Crystal & Symmetry & Case & Method & Remark & Defect formation energy E^f for a mid-gap Fermi level [eV] \\
\hline
BiCuPS$_3$ & P2$_1$2$_1$2$_1$ & $\mathrm{V_{P}}$, in the growth that favours it most & ML-r²SCAN with HSE06 band edges & further charges may be stable & 1.66 \\
AsInS$_4$ & I-4 & $\mathrm{Mg_{In}}$, in the growth that favours it most & ML-r²SCAN with HSE06 band edges & further charges may be stable & 0.50 \\
Cu2CdSnTeSe3 & Cm & Pr on Cd's site, in the growth that favours it most & ML-r²SCAN+rVV10 with HSE06 band edges & further charges may be stable & 1.38 \\
Ca$_2$GeO$_4$ & Pnma & $\mathrm{Ge_{i}}$, in the growth that favours it most & ML-r²SCAN with HSE06 band edges & further charges may be stable & 2.60 \\
GeLiSe$_2$ & P-1 & $\mathrm{N_{Se}}$, in the growth that favours it most & ML-r²SCAN with HSE06 band edges & further charges may be stable & 2.34 \\
BaBi$_2$O$_6$Zr & R3 & $\mathrm{Fe_{Zr}}$, in the growth that favours it most & ML-r²SCAN with HSE06 band edges & further charges may be stable & 0.03 \\
InAlP2 & Pna21 & P on Al's site, in the growth that favours it most & ML-r²SCAN with HSE06 band edges & further charges may be stable & 1.86 \\
CdGeS$_2$Se$_2$Tl$_2$ & P-3m1 & $\mathrm{Ni_{Ge}}$, in the growth that favours it most & ML-r²SCAN with HSE06 band edges & further charges may be stable & 0.93 \\
OZn & P6$_3$mc & $\mathrm{Al_{Zn}}$, in the growth that favours it most & ML-r²SCAN with HSE06 band edges & further charges may be stable & -1.15 \\
Ge & P6$_3$/mmc & $\mathrm{B_{Ge}}$, in the growth that favours it most & ML-r²SCAN with HSE06 band edges & further charges may be stable & 0.58 \\
Cs$_5$F$_2$NbO$_4$ & Amm2 & $\mathrm{O_{F}}$, in the growth that favours it most & ML-r²SCAN with HSE06 band edges & further charges may be stable & 0.31 \\
O$_6$SiTeZn$_2$ & P1 & $\mathrm{V_{O}}$, in the growth that favours it most & ML-r²SCAN with HSE06 band edges & further charges may be stable & 1.85 \\